# A fitted model's guesses for known or invented materials

orthorhombic Bi3FeO6 (130) in Cmc21, #36, from the bulk band edges
functional: ML-HSE06
ionization potential: 5.8 eV

VB2/BeTe(110) stack
functional: ML-r²SCAN
interface energy: 1.8 J/m²